Estimated by a model fitted to DFT

We ran ML-predicted r2SCAN+rVV10 on a film of NiSi(111) [Pnma] on Pd2Si(11-21) [P-62m] and found that its separation work is 3.17 J m-2.